These calculated values have been blurred a little, so none is exact

[approximate HSE06 hybrid DFT] disilicon dinitride oxide [Cmc21], C at the N position next to B at the Si position (CN–BSi) (remark: B_Si–C_N can rearrange into a lower defect): transition level below conduction band (-1/-2) = 3.03 eV
[approximate HSE06 hybrid DFT] monoclinic ZrO2 [P21/c], Sc on Zr's site next to Si on Zr's site (remark: some electrons of Sc_Zr–Si_Zr(-2) may be the host's own; some electrons of Sc_Zr–Si_Zr(-3) may be the host's own): transition level below conduction band (-2/-3) = -0.13 eV
[approximate HSE06 hybrid DFT] indium gallium zinc oxide [P2/m], Sn at the In position next to Li at the Zn position (SnIn–LiZn), an ordered alloy: transition level below conduction band (+2/+1) = 2.79 eV
[approximate HSE06 hybrid DFT] wurtzite aluminium nitride [P63mc], interstitial H atom next to Hf at the Al position (H_{i}–Hf_{Al}) (remark: at or just beyond a band edge in HSE06): transition level below conduction band (-1/-2) = -0.28 eV
[approximate HSE06 hybrid DFT] hafnium zirconate [Pc], Si at the Hf position next to La at the Hf position (SiHf–LaHf), an ordered alloy (remark: La_Hf–Si_Hf(-1) can rearrange into a lower defect): transition level below conduction band (0/-1) = 4.58 eV
[approximate HSE06 hybrid DFT] β-gallium sesquioxide [C2/m], C at the O position next to Al at the Ga position (CO–AlGa): transition level below conduction band (0/-1) = 0.62 eV
[approximate HSE06 hybrid DFT] monoclinic hafnium(IV) oxide, W at the Hf position next to Mg at the Hf position (WHf–MgHf): transition level below conduction band (0/-1) = 2.2 eV